Estimates from a network trained on simulations for materials that may not exist (not simulated directly)

* tetragonal Bi₂DyO₄Br (space group No. 123): ML-r2SCAN me* in the ab plane 0.222 m_0
* monoclinic ZrCoSrSe₃ (space group No. 11): ML-r2SCAN+rVV10 rms band velocity at the Fermi level 2.21 ×10⁵ m/s